Machine-learning estimates, not calculations

With ML-estimated HSE06, we obtain for Be on Zr's site next to N on O's site in monoclinic ZrO2 (P21/c) a stabilization energy of the pair in Be_Zr(-1) + N_O(+4) → Be_Zr–N_O(+3) of 4.28 eV.
With ML-estimated HSE06, we obtain for substitutional Zn on the C site immediately neighbouring interstitial Cl in diamond a binding energy (positive if they attract) (Zn_C(-2) + Cl_i(+1) → Zn_C–Cl_i(-1)) of 3.97 eV.
Calculations on the In_W-Si_Se complex in 2H-WSe2 with ML-HSE06 yield a binding energy of the -2 complex of 0.06 eV.
Calculations on a single Si interstitial paired with a single Zr atom replacing Si at nearest-neighbour distance in quartz (SiO2) (P3221) with estimated HSE06 yield a binding energy when E_F lies at the conduction band's bottom of 0.81 eV.
With ML-HSE06, we obtain for the first-neighbour pair formed by the Ba_Hf substitutional defect and the C_O substitutional defect in HfZrO4 (Pc) (an ordered alloy) a binding energy for all-neutral constituents of 4.88 eV.
Calculations on the Mn_i defect and Te on the As sublattice on neighbouring sites in zinc-blende GaAs with ML-HSE06 yield a binding energy (attraction positive) for Te_As(+1) + Mn_i(0) → Te_As–Mn_i(+1) of 0.07 eV.
Calculations on a Be_i interstitial next to an extra, interstitial Ti atom in rutile TiO2 with estimated HSE06 yield a stabilization energy of the pair in Be_i(+1) + Ti_i(+1) → Be_i–Ti_i(+2) of 0.32 eV.
With ML-estimated HSE06, we obtain for interstitial Cu next to the C_Al substitutional defect in α-Al2O3 (R-3c) a binding energy (positive if they attract) (C_Al(-3) + Cu_i(-1) → C_Al–Cu_i(-4)) of 4.17 eV.